1. ordered BeGeAs0.5P1.5 (C2), substitutional Ga on the Be site: ML-r²SCAN with HSE06 band edges (remark: further charges may be stable) transition level above valence band (+1/0) 1.45 eV
2. Ag3VS4 (P-43m), Ag-on-vanadium antisite defect: ML-r²SCAN+rVV10 with HSE06 band edges (remark: further charges may be stable) transition level above valence band (+1/0) 0.18 eV
3. PrTa3O9 (Pnma), substitutional Zr on the Pr site: ML-HSE06 (remark: further charges may be stable; 4f levels left out) transition level above valence band (+1/0) 4.11 eV
4. ordered Mg0.75Zn0.25O (P-43m), substitutional Sc on the Mg site: ML-HSE06 (remark: further charges may be stable) transition level above valence band (+1/0) 4.36 eV
5. BaS7 (C2), substitutional F on the S site: ML-r²SCAN with HSE06 band edges (remark: further charges may be stable) transition level above valence band (+1/0) 0.35 eV
6. SrLi2La2O6 (P6_3mc), La-on-Sr antisite defect: ML-r²SCAN with HSE06 band edges (remark: further charges may be stable) transition level above valence band (+1/0) 3.95 eV
7. YCuSe2 (C2/m), substitutional Cl on the Se site: ML-r²SCAN with HSE06 band edges (remark: further charges may be stable) transition level above valence band (+1/0) 1.92 eV
8. MgGaF5 (C222_1), substitutional Al on the Mg site: ML-r²SCAN with HSE06 band edges (remark: further charges may be stable) transition level above valence band (+1/0) 7.00 eV
9. Cu3GaAl2Se6 (C2), substitutional Fe on the Cu site: ML-r²SCAN with HSE06 band edges (remark: further charges may be stable) transition level above valence band (+1/0) 1.14 eV
10. ordered SnTe0.0625S1.9375 (R3m), native Te interstitial: ML-HSE06 (remark: further charges may be stable) transition level above valence band (+1/0) 1.24 eV
11. ordered MgS0.5Se0.5 (I-42d), native Se interstitial: ML-r²SCAN+rVV10 with HSE06 band edges (remark: further charges may be stable) transition level above valence band (+1/0) 0.77 eV
12. sodium orthogermanate (Aem2), substitutional Te on the Ge site: ML-r²SCAN with HSE06 band edges (remark: further charges may be stable) transition level above valence band (+1/0) 2.51 eV
13. LaAl3O6 (C2/c), native La interstitial: ML-r²SCAN with HSE06 band edges (remark: further charges may be stable) transition level above valence band (+1/0) 5.56 eV
14. cuprous tetrachloroaluminate (P-42c), H interstitial defect: ML-DD-RSH-CAM (remark: further charges may be stable) transition level above valence band (+1/0) 3.14 eV
15. Si3P4 (Fd-3m), P-site vacancy: ML-HSE06 (remark: further charges may be stable) transition level above valence band (+1/0) 0.63 eV
16. Ca3TaSb3 (Cmcm), Sb-site vacancy: ML-HSE06 (remark: further charges may be stable) transition level above valence band (+1/0) 0.57 eV
17. hafnium(IV) oxide (P2_1/c), substitutional F on the O site: ML-DD-RSH-CAM (remark: further charges may be stable) transition level above valence band (+1/0) 6.32 eV
18. diamond (carbon), substitutional Bi: ML-DD-RSH-CAM (remark: further charges may be stable) transition level above valence band (+1/0) 2.70 eV
19. dysprosium sesquioxide (P-3m1), substitutional Fe on the Dy site: ML-r²SCAN with HSE06 band edges (remark: further charges may be stable; 4f levels left out) transition level above valence band (+1/0) 0.91 eV
20. SiN2 (Pa-3), substitutional C on the N site: ML-r²SCAN with HSE06 band edges (remark: further charges may be stable) transition level above valence band (+1/0) 0.63 eV
21. AgBiTeS (Cc), Bi-site vacancy: ML-r²SCAN+rVV10 with HSE06 band edges (remark: further charges may be stable) transition level above valence band (+1/0) 0.27 eV
22. BeCN2 (I-4m2), substitutional Pd on the Be site: ML-HSE06 (remark: further charges may be stable) transition level above valence band (+1/0) 0.48 eV
23. Ag2CdSnSe3S (Cm), substitutional F on the S site: ML-HSE06 (remark: further charges may be stable) transition level above valence band (+1/0) 0.83 eV
24. GaSiAsTe (P3m1), substitutional Br on the Te site: ML-HSE06 (remark: further charges may be stable) transition level above valence band (+1/0) 0.74 eV
25. MgCd2S3 (Imm2), In on Cd's site: ML-DD-RSH-CAM (remark: further charges may be stable) transition level above valence band (+1/0) 3.48 eV
26. ordered Ba0.5Sr0.5AgTeF (P4mm), substitutional Nd on the Ag site: ML-HSE06 (remark: further charges may be stable; 4f levels left out) transition level above valence band (+1/0) 1.82 eV
27. calcium silicon nitride (Pna2_1), N-on-Si antisite defect: ML-HSE06 (remark: further charges may be stable) transition level above valence band (+1/0) 1.59 eV
28. InGa2Sb3 (Cmc2_1), Sb-site vacancy: ML-DD-RSH-CAM (remark: further charges may be stable) transition level above valence band (+1/0) 0.31 eV
29. KBrCl6 (P-1), K-site vacancy: ML-r²SCAN+rVV10 with HSE06 band edges (remark: further charges may be stable) transition level above valence band (+1/0) 0.63 eV
30. ordered W0.875Mo0.125Se2 (P-6m2), H interstitial defect: ML-r²SCAN+rVV10 with HSE06 band edges (remark: further charges may be stable) transition level above valence band (+1/0) 1.13 eV
31. kesterite AgCuZnSnSe4, Zn-on-Cu antisite defect: ML-r²SCAN+rVV10 with HSE06 band edges (remark: further charges may be stable) transition level above valence band (+1/0) 0.70 eV
32. ordered Mg0.125Cd0.875Se (F-43m), substitutional In on the Cd site: ML-DD-RSH-CAM (remark: further charges may be stable) transition level above valence band (+1/0) 2.35 eV